# Surrogate-model predictions for possibly hypothetical materials (not first-principles results)

Task: estimate the ML-r2SCAN+rVV10 result for CaTaVO6 (I4/m, tetragonal).
Answer: pressure coefficient of the band gap dE_g/dP 6 meV/GPa

Q: What does ML-DFT-r2SCAN give for CaY2O4 (Cmcm, orthorhombic)?
A: The E_coh (SOC) is 6.65 eV atom⁻¹.

Task: estimate the ML-DFT-r2SCAN result for Mg3IrBa2Al3 (P-62m).
Answer: AU 0.91

Q: What does ML-HSE06 with spin–orbit coupling give for the GaAs/In0.25Ga0.75As0.875Sb0.125 heterojunction grown on GaAs(001)?
A: The predicted Eg(GaAs) is 1.30 eV.